# Approximate values from a learned model for known or invented materials (not simulated directly)

Calculations on orthorhombic In$_2$O$_9$Ti$_3$ [Pnma] with ML-r²SCAN yield a bulk modulus B of 185 GPa.